Estimated by a model fitted to DFT

Crystal, Symmetry, Case, Functional, Remark, Result
α-Al2O3, R-3c, pair made of a chlorine substitutional on oxygen and an iron substitutional on aluminum, estimated HSE06, shallow levels aren't counted, ε(0/1+) − Ev 3.59 eV
beta-Si3N4, P6_3/m, pair made of a calcium substitutional on silicon and the silicon vacancy, ML-predicted HSE06, shallow levels aren't counted, ε(5-/4-) − Ev 3.77 eV
hexagonal BN, -, pair made of an aluminum substitutional on boron and a fluorine substitutional on nitrogen, surrogate HSE06, shallow levels aren't counted, ε(1-/0) − Ev 4.52 eV
HfO2, Pca2_1, pair made of a phosphorus substitutional on hafnium and a silicon substitutional on hafnium, estimated HSE06, shallow levels aren't counted, ε(5-/3-) − Ev 5.41 eV
β-Ga2O3, C2/m, Ca on Ga's site next to interstitial Cr, ML-predicted HSE06, shallow levels aren't counted, ε(1-/0) − Ev 4.12 eV
wurtzite GaN, P63mc, "C on Ga's site next to interstitial vanadium (V, which isn't a vacancy)", ML-predicted HSE06, shallow levels aren't counted, ε(2+/3+) − Ev 1.25 eV
ordered Hf0.5Zr0.5O2, Pc, "pair made of an yttrium substitutional on hafnium and the zirconium vacancy, an ordered alloy", ML-predicted HSE06, shallow levels aren't counted, ε(0/1+) − Ev 0.74 eV
cuprite Cu2O, -, pair made of an aluminum substitutional on copper and an iron substitutional on copper, ML-HSE06, shallow levels aren't counted, ε(1+/2+) − Ev 0.72 eV